Learned estimates of DFT results for known or invented materials:

triclinic C3H14FGe2InP2O7 in P-1, triclinic
functional: ML-r2SCAN+rVV10
elastic constant C33: 25 GPa

Mn2GaAlSi2 in P4mm
functional: ML-DFT-r2SCAN
elastic constant C33: 344 GPa